Machine-learned estimates follow: all values approximate what the named method would give, and none is a calculation or measurement. Some random noise has been added.

The ML-r²SCAN value of the minimum segregation energy (interface minus semiconductor interior, at the most favourable site) for bismuth at a site normally held by Si at the interface between ZrMo₂ (relaxed from COD 1522745) and Si(111) (remark: an idealized interface) is -1.6 eV.
What does ML-HSE06 give for the binding energy (positive if they attract) (between neutral defects) of a Ca–Si defect pair (Ca_Al–Si_N) in wurtzite aluminum nitride (P6_3mc)? about 2.6 eV.
Q: What is the ML-r²SCAN segregation energy (dopant energy at the best interface site minus that inside the semiconductor) for an interface between Pd and Si(110) containing the Hf_i defect (remark: an idealized interface)? A: about -2.99 eV.
According to ML-r²SCAN, the segregation energy (best interface site versus semiconductor bulk, negative values favour pile-up) for substitutional antimony on the Si site at the Si(001) face beneath a layer of Ti₂Ga₃ (remark: an idealized interface) equals -0.4 eV.
The ML-r²SCAN+rVV10 impurity-modified work of separation for the Cu(111)/MgF₂(110) (rutile type) interface with titanium at 0.18 monolayer coverage (remark: this method failed a lab check: a work of adhesion's change between two substrates) is 0.92 J/m^2.
For the interstitial-to-cluster binding energy of the defect in Si made by adding an interstitial cobalt atom to the AlV cluster (remark: all defects neutral), ML-HSE06 yields 3.18 eV.
Our ML-r²SCAN estimate of the segregation energy per atom (most stable interface position minus a position inside the semiconductor) for the a-B₀.₉Hf₀.₁O₁.₅₅/Si(001) heterointerface hosting an interstitial nickel atom (remark: an idealized interface; a learned potential made the glass) is -0.1 eV.
For the bulk-to-interface segregation energy of LaGe (relaxed from COD 7222537) on Si(001) with one bismuth atom in place of a host Si atom at the interface (remark: an idealized interface), ML-r²SCAN yields about -1.7 eV.
Note that the ML-r²SCAN+rVV10 work of separation after relaxation for Pd₂Si(112̄1) (Fe2P type) covered first with fluorine at 9.4 atoms per nm² and then with Sb(0001) (remark: this method has passed no lab check, and failed one on pairs that react) is about 0.4 J/m^2.
The ML-HSE06 prediction for the binding energy of the complex (positive = bound) for neutral pair from neutral constituents of the complex formed by substitutional Ca on the Hf site and Zr in an interstitial position in HfO₂ (Pca2₁, orthorhombic) is about 6.73 eV.
The table lists the ML-HSE06 pair binding energy (neutral defects, > 0 is attractive) for the C_Ga-Br_Sb complex in zinc-blende GaSb as about 0.9 eV.
System: W on Si's site next to interstitial Cu in Si2N2O (Cmc21); functional: ML-HSE06; pairing energy (neutral defects, positive = bound): 4.0 eV.
What does ML-HSE06 give for the complex binding energy for neutral defects (> 0 is attractive) of the Fe-B pair (Fe_Ge–B_i) in zincblende Si0.5Ge0.5 (compositionally ordered alloy)? 2.4 eV.
The table lists the ML-r²SCAN+rVV10 work of separation (relaxed, with the impurity staying on whichever surface gives the lower energy) for Au(001) bonded to IrSi(011) (MnP type) with a sheet density of 6.0e14 oxygen atoms per cm² in between (remark: this method has passed no lab check, and failed one on pairs that react) as 1.5 J/m^2.
